A fitted model's guesses for materials that may not exist (not simulated directly):

At the ML-r2SCAN level, the ZrIr3/BAs(110) metal-semiconductor junction shows a γ_int of 1.0 J m⁻². According to ML-r2SCAN, the ScSi/CdTe(001) metal-semiconductor junction has a γ_int of 0.0 J m⁻². According to ML-r2SCAN, the Ni3B/AlN(000-1) metal-semiconductor junction has a γ_int of 2.4 J m⁻². According to ML-r2SCAN, the Hf2Cu/BeTe(001) metal-semiconductor junction has a γ_int of 0.5 J m⁻². At the ML-r2SCAN level, the NbB2/Si(111) metal-semiconductor junction, with Sb segregation shows a γ_int of 1.3 J m⁻². At the ML-r2SCAN level, the NbB/InAs(110) metal-semiconductor junction shows a γ_int of 1.6 J m⁻². At the ML-r2SCAN level, the Fe/AlN(0001) metal-semiconductor junction shows a γ_int of 4.6 J m⁻². According to ML-r2SCAN, the Zr3In/InAlAs2(001) metal-semiconductor junction has a γ_int of -0.3 J m⁻².